Machine-learning estimates, not calculations

At the ML-predicted HSE06 level, the F_C-Ni_i pair in 4H-SiC shows an energy lowering upon pairing, F_C(0) + Ni_i(-1) → F_C–Ni_i(-1) of 2.26 eV. At the estimated r2SCAN level, Pd(i) [+3] in In2O3 (Ia-3) (bixbyite) shows an activation energy for migration of 1.31 eV. According to ML-predicted HSE06, the Ba_Zr-F_i pair in monoclinic ZrO2 (P21/c) (remark: shallow levels aren't counted) has a depth of the 0/-1 level below the CBM of 4.24 eV. According to surrogate HSE06, the La_Ge-Ti_Ge pair in alpha-quartz GeO2 (P3121) (remark: shallow levels aren't counted) has a 0/-1 thermodynamic level (from VBM) of 2.15 eV. At the ML-predicted HSE06 level, a complex of a Hf atom occupying a La site and Ti in place of one La atom in rhombohedral perovskite LaAlO3 (remark: shallow levels aren't counted) shows a ε(+1/0) − E_V of 4.38 eV. According to ML-predicted HSE06, interstitially diffusing Y carrying total charge +3 in hafnon, HfSiO4 has a migration barrier of 1.2 eV. According to surrogate HSE06, interstitial Cu next to interstitial Li in m-HfO2 (remark: shallow levels aren't counted) has a transition level below conduction band (0/-2) of 0.09 eV. According to ML-estimated HSE06, P on the N sublattice with Cu occupying one Ga site as its nearest neighbour in wurtzite GaN (P63mc) (remark: shallow levels aren't counted) has a thermodynamic +2/0 level above the valence band of 0.44 eV. At the ML-estimated HSE06 level, As on O's site next to Mo on Ce's site in fluorite CeO2 (remark: shallow levels aren't counted) shows a thermodynamic 0/-1 level above the valence band of 2.95 eV. According to estimated HSE06, a nearest-neighbor pair of substitutional zirconium on the zinc sublattice and rhenium in place of one zinc atom in wurtzite ZnO has a binding energy when E_F lies at the conduction band's bottom of -0.33 eV. According to surrogate HSE06, Ga on O's site next to Nb on Sc's site in cubic Sc2O3 (Ia-3) (remark: shallow levels aren't counted) has a E(0/-1) − E_VBM of 4.31 eV. According to ML-predicted HSE06, F at an interstitial site in the first coordination shell of substitutional Si on the Ga site in β-Ga2O3 has a binding energy for E_F pinned at the conduction band's bottom of 0.41 eV. At the ML-HSE06 level, the Ca_Y-Be_i pair in bixbyite Y2O3 (remark: shallow levels aren't counted) shows a transition level for +1/-1 relative to the VBM of 4.73 eV. According to estimated HSE06, the Ca_Ge-H_i complex in SiGe, ordered as zinc blende (the real alloy is random) has a E_B (neutral) of 1.71 eV. According to ML-predicted r2SCAN, the +1 state of Re on interstitial sites in In0.5Ga0.5As, with In and Ga in alternate (001) planes (the real alloy is mostly random) has a long-range migration barrier of 0.89 eV. At the ML-predicted HSE06 level, As on N's site next to Li on Al's site in wurtzite AlN (P63mc) shows an energy lowering upon pairing, As_N(+2) + Li_Al(+1) → As_N–Li_Al(+3) of 5.17 eV. According to estimated r2SCAN, the 0 state of Co_i in BN (P63/mmc) (hexagonal) has a migration barrier of 0.23 eV. According to estimated HSE06, a complex of Li substituting for Mo and the W-on-Mo substitution at nearest-neighbour separation in 2H-MoS2 (P63/mmc) has a fixed-charge binding energy (q = -3) of -0.09 eV. At the estimated HSE06 level, the Ca_Sn-Ta_Sn pair in rutile SnO2 (remark: shallow levels aren't counted) shows a ε(0/-1) above the valence band maximum of 0.85 eV. According to surrogate HSE06, a Zn_C substitution paired with a Cl atom at an interstitial site in diamond (C) has an energy released by the reaction Zn_C(-2) + Cl_i(+1) → Zn_C–Cl_i(-1) of 3.97 eV. At the estimated r2SCAN level, vacancy-mediated As diffusion in SiO2 (P3221) (α-quartz, on O's site, paired with a vacancy of O, charge -1) shows a migration barrier of 4.6 eV. According to ML-predicted HSE06, a nearest-neighbor pair of Si substituting for Al and Sc replacing an Al atom in α-Al2O3 has a binding energy of the complex formed via Sc_Al(0) + Si_Al(-1) → Sc_Al–Si_Al(-1) of 1.05 eV. At the estimated HSE06 level, As on O's site next to Be on Ti's site in rutile (TiO2) shows a binding energy associated with As_O(+3) + Be_Ti(-2) → As_O–Be_Ti(+1) of 1.8 eV. According to ML-r2SCAN, Sn_Cd bound to a nearest-neighbour Cd vacancy in charge state 0 in CdTe (zinc-blende) has a migration barrier of 1.44 eV. At the ML-predicted HSE06 level, Ag on Ca's site next to As on F's site in fluorite CaF2 (remark: shallow levels aren't counted) shows a ε(+3/+2) referenced to the valence band edge of 2.62 eV. At the ML-HSE06 level, the Be_i-C_i complex in hexagonal La2O3 (P-3m1) shows a binding energy when E_F lies at mid-gap of -0.42 eV. At the estimated r2SCAN level, Si_int carrying total charge +2 in YOF (rhombohedral) shows a long-range migration barrier of 1.68 eV. According to ML-estimated HSE06, the W_Al substitutional defect with Na occupying one Al site as its nearest neighbour in zinc-blende AlAs has a binding energy (positive if they attract) (Na_Al(-2) + W_Al(0) → Na_Al–W_Al(-2)) of 0.23 eV. At the ML-r2SCAN level, W hopping via vacancies in Ir (Fm-3m) (fcc, on Ir's site, paired with a vacancy of Ir) shows a hopping barrier for long-range diffusion of 2.62 eV. According to surrogate HSE06, vanadium migration by the interstitial mechanism in Si2N2O (Cmc21) (orthorhombic, charge +1) has a migration barrier of 0.5 eV. According to ML-HSE06, a N vacancy adjacent to vanadium in an interstitial position in beta-trisilicon tetranitride (P63/m) (remark: shallow levels aren't counted) has a transition level above valence band (-2/-3) of 5.64 eV. According to estimated HSE06, a complex of La at a site normally held by Ti and the Zn_Ti substitutional defect at nearest-neighbour separation in tetragonal SrTiO3 (I4/mcm) has a pair binding energy at total charge 0 of 0.59 eV.